These calculated values have been blurred a little, so none is exact.

Note that the approximate r2SCAN+rVV10 with HSE06 band edges hole barrier for the cubic LaPd3(100)/hexagonal manganese telluride (10-10) interface (remark: this method failed a lab check: a barrier's change between two metals on one substrate) is 0.52 eV.
Result for N_Te-Va_Zn in cubic ZnTe (remark: N_Te–v_Zn can rearrange into a lower defect), approximate HSE level, binding energy (positive if they attract) (between neutral defects): 0.8 eV.
Q: What is the approximate PBE0 transition level above valence band (0/-1) for Al_Hf-Ca_Hf in monoclinic HfO2 (P2_1/c, no. 14) (remark: the host may rearrange around Al_Hf–Ca_Hf(0); the host may rearrange around Al_Hf–Ca_Hf(-1))? A: 1.10 eV.
For Mo migration by the vacancy mechanism in Ru (P63/mmc, hcp, on Ru's site, paired with a vacancy of Ru), the activation energy of diffusion at the approximate r²SCAN level of theory is about 5.3 eV.
For Be_C-H_i in cubic diamond (C), approximate HSE gives the binding energy (positive if they attract) (between neutral defects) as 3.92 eV.
At the approximate r2SCAN+rVV10 with HSE06 band edges level, the valence offset (film less substrate) for the pyrochlore-type lanthanum zirconate (110)/tetragonal CdZnTe2(100) [zincblende (110)] heterojunction is -2.38 eV.
Result for the HgxMg1−xSe (x = 0.3125)–Hg0.3125Cd0.6875S0.9375Te0.0625 heterointerface grown on ZnSe0.25Te0.75(001), approximate HSE06 with spin–orbit coupling level, hole barrier from the first layer into the second: -0.16 eV.
